ML-r2SCAN predicts that Zn₃ScAlSe₆ (R3m) has an electron mass m* in the basal (ab) plane of 0.50 m₀. ML-r2SCAN predicts that ScAgOSe (P4/nmm) has an electron mass m* in the basal (ab) plane of 0.50 m₀. ML-r2SCAN gives Lu₂SrO₄ (I4/mmm) an electron mass m* in the basal (ab) plane of 0.48 m₀. ML-r²SCAN+U+rVV10 predicts that Cs2Ti2SnI2Br8 (I4mm) has an electron mass m* in the basal (ab) plane of 4.2 m₀.